Output of a DFT surrogate for materials that may not exist.

Crystal	Symmetry	Method	Transverse speed of sound [km s⁻¹]
CoPt₂Al₂	I4/mmm, no. 139	ML-r²SCAN	2.44